# ML estimates for real and hypothetical materials (not simulated directly)

## barium calcium cadmium arsenide (BaCaCdAs2) [No. 36], at 300 K
ML-r2SCAN+rVV10 results
v_median of heat-carrying phonons: 2.02 km s⁻¹